a hexagonal Be(0001)/C49 ZrSi2(010) stack was studied in ML-r2SCAN+rVV10 (remark: this method failed a lab check), where its interfacial work of separation equals 3.08 J m⁻².
an orthorhombic GeS(001)/MAX-phase Ti2GaN(0001) stack was studied in ML-r2SCAN+rVV10 (remark: this method failed a lab check), where its interfacial work of separation equals 3.23 J m⁻².
Within ML-r2SCAN+rVV10, Im-3m W(111) on P4/nmm LiOH(001) (remark: this method failed a lab check) is found to have an interfacial work of separation of 0.89 J m⁻².
a rhombohedral CuFeO2(01-12)/rhombohedral Ba3W2O9(11-20) stack was studied in ML-r2SCAN+rVV10 (remark: this method failed a lab check), where its interfacial work of separation equals 0.65 J m⁻².
a cubic CeO2(111)/rhombohedral ZnSnO3(11-20) stack was studied in ML-r2SCAN+rVV10 (remark: this method failed a lab check), where its interfacial work of separation equals 1.91 J m⁻².
P21/m HfTe3(001) on F-43m BAs(110) was studied in ML-r2SCAN+rVV10 (remark: this method failed a lab check), where its interfacial work of separation equals 0.33 J m⁻².
Within ML-r2SCAN+rVV10, P63/mmc V2GaC(10-10) on R-3m HgIn(10-14) (remark: this method failed a lab check) is found to have an interfacial work of separation of 1.44 J m⁻².
Within ML-r2SCAN+rVV10, a hexagonal YSi2(10-10)/cubic YIr2(111) stack (remark: this method failed a lab check) is found to have an interfacial work of separation of 4.16 J m⁻².
a tetragonal Zr2Ni(110)/MgCu2-type NdPt2(110) stack was studied in ML-r2SCAN+rVV10 (remark: this method failed a lab check), where its interfacial work of separation equals 4.21 J m⁻².
Within ML-r2SCAN+rVV10, a hexagonal GaS(0001)/face-centered cubic Pt(111) stack (remark: this method failed a lab check) is found to have an interfacial work of separation of 0.99 J m⁻².
Fm-3m NbN(100) on Fd-3m Si(110) was studied in ML-r2SCAN+rVV10 (remark: this method failed a lab check), where its interfacial work of separation equals 1.89 J m⁻².
a cubic NiAl(110)/orthorhombic Si2N2O(100) stack was studied in ML-r2SCAN+rVV10 (remark: this method failed a lab check), where its interfacial work of separation equals 2.47 J m⁻².